Learned estimates of DFT results for materials that may not exist (not simulated directly).

Formula  Theory  Remark  Formation energy relative to the pure elements [eV atom⁻¹]
amorphous Sn47Ti30Sb23 oxide  ML-r2SCAN+rVV10  a learned potential made the glass  -2.15
a-Si0.92Li0.08O0.752N0.752  ML-r2SCAN+rVV10  a learned potential made the glass  -1.90